Estimates, from a fitted model

# ML-estimated volume per atom [Å³]; ML-estimated thermal expansion coefficient α [10⁻⁶/K]; ML-estimated formation enthalpy [eV/atom]; ML-estimated bulk modulus [GPa]
Ba₂C₂EuF₃O₆: 13.79 13.4 -3.0 68
Ba₂LaB₂O₆Cl: 16.45 13.7 -3.2 68
CaSr₂SO₆: 13.28 13.0 -2.8 106
Gd₀.₈La₀.₂CaSe₂NO₆: 14.62 15.1 -2.0 66
Ga₆Ba₉As₄Cl₆O₂₅: 18.14 13.6 -2.5 58
Ba₃Bi₄O₉: 18.52 14.2 -2.0 40.7
Nb₂As₀.₂Se₀.₈C: 14.61 8.6 -0.80 178
YbAs2Mo3O12: 14.29 10.7 -2.1 56
Ba₂.₁Sr₀.₉MgNb₂O₉ [#164]: 13.61 10.0 -3.2 132
CaSiP [#166]: 22.3 10.6 -0.8 60
HgCl5O6: 19.95 36.1 -0.33 13.2
YMg0.97In0.03Sn: 25.3 14.5 -0.65 59
CoBa₂As₂O₈: 15.68 13.3 -2.2 68
Ag₂F₂Fe₂OS₂: 16.20 14.8 -1.1 63
ordered Cu₂Te₀.₅Se₂.₅ [#87]: 19.56 16.9 -0.15 64
Pb₂TiS₇ClSe₂F: 23.7 16.3 -0.72 28.8
B11AsH2Cl11: 19.04 30.5 -0.66 11.6
ZnBrF: 19.86 19.6 -1.9 32.4
V₃BaKO₉: 15.90 11.7 -2.6 41.4
Sr2AsI5O17: 15.50 23.8 -1.1 38.3
Mg₄B₇As₆: 15.05 8.7 -0.22 78
MgH₄F₂O₂: 8.56 21.9 -2.0 33.6
Au₆Rb₄Se₅: 30.6 36.1 -0.63 14.8
Lu2CoN8O16: 13.23 22.1 -0.9 29.4